Machine-learning estimates for known or invented materials (not simulated directly).

Calculations on the (001) Hf2K6P4O17 surface [No. 14] (from the bulk band edges) with ML-DFT (r2SCAN) yield an ionization potential of 6.1 eV.